Output of a DFT surrogate for materials that may not exist

tetragonal copper zinc thallium sulfide (CuZn2TlS4) [I-42m, No. 121], Cu-site vacancy (V_Cu); ML-DD-RSH-CAM (remark: further charges may be stable); charge-state transition level (0/-1) referenced to the VBM 0.3 eV
monoclinic potassium thallium indium bromide (KTl3In2Br6) [C2/m, No. 12], native K interstitial (K_i); ML-DFT-HSE06 (remark: further charges may be stable); charge-state transition level (0/-1) referenced to the VBM 2.1 eV
triclinic scandium telluride (ScTe5) [P-1, No. 2], Te-site vacancy (V_Te); ML-r2SCAN with HSE06 band edges (remark: further charges may be stable); charge-state transition level (0/-1) referenced to the VBM 0.4 eV
hexagonal Zr2N2Se [P6_3/mmc, No. 194], Ni-for-Zr substitution (Ni_Zr); ML-DD-RSH-CAM (remark: further charges may be stable); charge-state transition level (0/-1) referenced to the VBM 0.0 eV
trigonal InSiSe3 [P-31m, No. 162], Mg-for-Se substitution (Mg_Se); ML-DFT-HSE06 (remark: further charges may be stable); charge-state transition level (0/-1) referenced to the VBM 1.6 eV
orthorhombic iron arsenide (FeAs4) [C222_1, No. 20], Sn-for-As substitution (Sn_As); ML-r2SCAN with HSE06 band edges (remark: further charges may be stable); charge-state transition level (0/-1) referenced to the VBM 0.4 eV
CaNb2O4 [Pbcm], S on O's site; ML-DFT-HSE06 (remark: further charges may be stable); charge-state transition level (0/-1) referenced to the VBM 1.8 eV
trigonal BAsO4 [P3_121, No. 152], Si-for-B substitution (Si_B); ML-DD-RSH-CAM (remark: further charges may be stable); charge-state transition level (0/-1) referenced to the VBM 6.8 eV